Surrogate-model predictions

ML-predicted HSE06 run on 4H-SiC, nearest-neighbor pair of an extra, interstitial nickel atom and an extra, interstitial hydrogen atom finished: energy lowering upon pairing, H_i(-1) + Ni_i(0) → H_i–Ni_i(-1) = 0.58 eV